{"formula": "WMnRa₂O₆", "sg": "Fm3̄m, cubic", "xc": "ML-r²SCAN+U", "formation energy per atom [eV atom⁻¹]": -2.7}